Surrogate-model predictions

polar orthorhombic hafnium oxide (Pca2_1), vanadium in an interstitial position adjacent to strontium substituting for hafnium by ML-HSE -> binding energy of the complex (Fermi level at the conduction band minimum, energy released on pairing) -0.41 eV